Surrogate-model predictions for possibly hypothetical materials (not calculations).

With ML-r2SCAN, we obtain for the (12-32) surface of Sc2Cu3Ga (space group R-3m) a vacuum work function of 3.69 eV. With ML-r2SCAN+rVV10, we obtain for the (110) surface of InBBi2 (space group P-4m2) a vacuum work function of 4.12 eV. Calculations on the (001) surface of Ir5Ga4 (space group P-1) with ML-r2SCAN yield a vacuum work function of 4.84 eV. With ML-r2SCAN, we obtain for a Ta2SnRh(1 1 0) slab (space group No. 225) a vacuum work function of 4.36 eV. With ML-r2SCAN+D4, we obtain for a copper monotelluride(0 1 0) slab (space group No. 59) a vacuum work function of 4.79 eV. With ML-r2SCAN, we obtain for a CoRu4Rh3(0001) slab (space group No. 187) a vacuum work function of 5.00 eV. Calculations on the (010) surface of ScAl (space group Pbam) with ML-r2SCAN yield a vacuum work function of 3.56 eV. Calculations on a SrYZr8C3N7(1 0 -1) slab (space group No. 10) with ML-r2SCAN yield a vacuum work function of 2.15 eV.